Surrogate-model predictions for real and hypothetical materials (not first-principles results):

ML-r2SCAN gives monoclinic Be₁₂Se₃SO₈ (space group #8) a mean lattice thermal conductivity with one isotope of each element at 300 K by the Boltzmann equation in r2SCAN of 51 W/(m K).
ML-r2SCAN+U, with HSE06's ε∞ gives rhombohedral CaVI₂ (space group #166) a static dielectric constant of 7.2.
ML-r2SCAN+U+rVV10 gives NaBiMnCl6 (space group P-31c) a mean electron effective mass of 1.69 m_e.
ML-r2SCAN+rVV10, without spin-orbit coupling, averaged at 300 K, over all directions gives Si2TeS5 (space group P1) a mean hole mass of 1.94 mₑ.